Predictions of a model fitted to DFT for known or invented materials (not calculations).

With ML-r²SCAN+rVV10, we obtain for monoclinic PuCu2Li2S4 [C2/m] (T = 300 K) a κ_lat (c axis) of 1.91 W m-1 K-1. With ML-r²SCAN+U, we obtain for orthorhombic SrLiPO4 [Cmcm] (T = 300 K) a κ_lat (c axis) of 4.5 W m-1 K-1.